Surrogate-model predictions

## germanium, P_Ge-Cu_i complex
surrogate HSE06 results
binding energy (attraction positive) for P_Ge(+1) + Cu_i(+1) → P_Ge–Cu_i(+2): -0.31 eV

## β-Ga2O3 (C2/m), copper interstitial paired with a hydrogen atom at an interstitial site
ML-HSE06 results
association energy for Cu_i(+2) + H_i(+1) → Cu_i–H_i(+3): -0.62 eV

## α-quartz SiO2, nearest-neighbor pair of an extra, interstitial Na atom and a Fe interstitial
estimated HSE06 results
neutral binding energy: 1.11 eV

## wurtzite ZnO, Li interstitial as a nearest neighbour of a single Li interstitial
ML-HSE06 results
binding energy, neutral complex from neutral partners: -0.32 eV

## β-Si3N4, Re substituting for Si in the first coordination shell of Ca occupying one Si site
estimated HSE06 results
charge-neutral pair binding energy: 3.45 eV

## zinc-blende CdTe, Si occupying one Cd site directly beside Fe at a site normally held by Cd
ML-predicted HSE06 results
binding energy (positive if they attract) (Fermi level at mid-gap): 0.15 eV

## zircon-type ZrSiO4, C on Zr's site next to In on Zr's site
ML-estimated HSE06 results
energy released by the reaction C_Zr(+2) + In_Zr(0) → C_Zr–In_Zr(+2): 0.81 eV

## monoclinic ZrO2, vacancy of O next to interstitial N
ML-estimated HSE06 results
association energy for v_O(+2) + N_i(+1) → v_O–N_i(+3): 0.57 eV

## α-Al2O3, vacancy of O next to interstitial Co
ML-HSE06 results
binding energy when E_F lies at the conduction band's bottom: 2.35 eV

## diamond, O substituting for C paired with one Cl atom in an interstitial position at nearest-neighbour distance
surrogate HSE06 results
binding energy (positive if they attract) (O_C(0) + Cl_i(0) → O_C–Cl_i(0)): 4.46 eV

## zinc-blende InP, copper substituting for indium next to interstitial nitrogen
ML-HSE06 results
binding energy (Fermi level at mid-gap): 1.18 eV

## wurtzite GaN (P63mc), S on N's site next to a vacancy of Ga
estimated HSE06 results
binding energy (positive if they attract) (S_N(+1) + v_Ga(0) → S_N–v_Ga(+1)): 1.83 eV